ML estimates for materials that may not exist (not first-principles results).

ML-DFT (r2SCAN) run on Cd in P63/mmc, dilute Mn solute finished: heat of solution from its element = 0.57 eV
ML-DFT (r2SCAN) run on Zn6Sn3P8 in P-4m2 finished: estimated band gap = 0.43 eV
ML-DFT (r2SCAN) run on Pt₅B₂ in C2/c, no. 15 finished: shear modulus = 44.0 GPa
ML-DFT (r2SCAN) run on Na₃SbAs₂Pb₂O₉ in P1̄, no. 2 finished: mean lattice thermal conductivity with one isotope of each element at 300 K by the Boltzmann equation in r2SCAN = 0.92 W/(m K)
ML-DFT (r2SCAN) run on Mo₂H₁₁C₃N₂F₃ in P1̄, no. 2 finished: static dielectric constant = 4.81
ML-DFT (r2SCAN) run on (001) NaLiTe surface in P4/nmm, no. 129 finished: surface energy = 0.23 J/m²
ML-DFT (r2SCAN) run on SmIrIn₂ in Cmcm, no. 63 (remark: 4f levels left out) finished: estimated band gap = 0.00 eV
ML-r2SCAN+rVV10 run on In(101) contact to 1L ZrS₃ finished: unrelaxed work of separation = 0.41 J/m²
ML-r2SCAN+rVV10 run on 2L-Cu₂WS₄ (remark: this method failed a lab check) finished: work of separation = 0.274 J/m²
ML-r2SCAN+rVV10 run on Sr₂AuGaN in Cmmm, no. 65 finished: bulk modulus = 59 GPa
ML-hybrid DFT (HSE06) run on zinc sulfide in F4̄3m, no. 216, Sᵢ (remark: further charges may be stable) finished: transition level above valence band (+1/0) = 0.63 eV
ML-hybrid DFT (HSE06) run on chalcopyrite silver gallium telluride, Si_Ga (remark: further charges may be stable) finished: transition level above valence band (+1/0) = 1.22 eV